# Output of a DFT surrogate (not first-principles results)

NbNi3/BAs(001) interface; ML-r²SCAN with HSE06 band edges (remark: this method failed a lab check); electron barrier 1.36 eV
Re3B/ZnO(0001) interface; ML-r²SCAN with HSE06 band edges (remark: this method failed a lab check); electron barrier -0.27 eV
MgEr/Ge(110) interface; ML-r²SCAN with HSE06 band edges (remark: this method failed a lab check; 4f levels left out); electron barrier 0.55 eV
TaIr/β-Ga2O3(001) interface; ML-r²SCAN with HSE06 band edges (remark: this method failed a lab check); electron barrier 0.09 eV
ZrAl3/AlGaN2(0001) interface; ML-r²SCAN with HSE06 band edges (remark: this method failed a lab check); electron barrier 1.26 eV
Ti5Sn3 on O-terminated diamond(111); ML-r²SCAN with HSE06 band edges (remark: this method failed a lab check); electron barrier 3.20 eV
IrO2/AlGaSb2(110) interface; ML-r²SCAN with HSE06 band edges (remark: this method failed a lab check); electron barrier 0.74 eV
VIr3/AlN(10-10) interface; ML-r²SCAN with HSE06 band edges (remark: this method failed a lab check); electron barrier 3.03 eV